Surrogate-model predictions

According to ML-predicted r²SCAN+rVV10, rhombohedral ScCl$_3$(0001) deposited on B1 NaI(100) has a work of separation of 0.18 J m-2.
At the ML-predicted r²SCAN+rVV10 level, Pm-3m LaMg(100) on Fm-3m Pd(100) shows a work of separation of 4.2 J m-2.
According to ML-predicted r²SCAN+rVV10, tetragonal NbPd$_3$(112) deposited on rhombohedral MgTiO$_3$(01-12) (remark: this method failed a lab check: work of separation) has a work of separation of 2.25 J m-2.
According to ML-predicted r²SCAN+rVV10, hexagonal Ho(10-10) deposited on orthorhombic VB(010) has a work of separation of 3.9 J m-2.